According to ML-r2SCAN, Tb2Ir2Hg [Immm] has a width of hyperbolic range of 0.000 eV.

According to ML-r2SCAN, Sr2Ti6NbRh9 [Cmmm, No. 65] has a width of hyperbolic range of 0.000 eV.

At the ML-r2SCAN level, Sr3B20 [Cmmm, No. 65] shows a width of hyperbolic range of 0.002 eV.

According to ML-r2SCAN, SrGaSi [Imma, No. 74] has a width of hyperbolic range of 0.000 eV.

According to ML-r2SCAN, SrTi3Al8 [R3m] has a width of hyperbolic range of 0.000 eV.

At the ML-r2SCAN level, NiAg3Mo2 [Pm, No. 6] shows a width of hyperbolic range of 0.000 eV.

At the ML-r2SCAN level, NbMoFe6 [Pmm2, No. 25] shows a width of hyperbolic range of 0.000 eV.

At the ML-r2SCAN level, CoAl6Sn2 [P-62m] shows a width of hyperbolic range of 0.000 eV.

At the ML-r2SCAN level, Ba2Ir4SbAs3 [P-4m2, No. 115] shows a width of hyperbolic range of 0.000 eV.

According to ML-r2SCAN, Au3NC [P4/mbm, No. 127] has a width of hyperbolic range of 0.032 eV.

At the ML-r2SCAN level, YPdSn [P-6m2, No. 187] shows a width of hyperbolic range of 0.000 eV.

According to ML-r2SCAN, Au12Cu3Ga [P4/mmm, No. 123] has a width of hyperbolic range of 0.000 eV.

At the ML-r2SCAN level, Sr2Pt3Ga5 [Ibam, No. 72] shows a width of hyperbolic range of 0.000 eV.

According to ML-r2SCAN, La2IrGe [P21/m, No. 11] has a width of hyperbolic range of 0.000 eV.

According to ML-r2SCAN, YCu3Zn9 [C2/m, No. 12] has a width of hyperbolic range of 0.000 eV.

According to ML-r2SCAN, AlTaCo [Ima2, No. 46] has a width of hyperbolic range of 0.000 eV.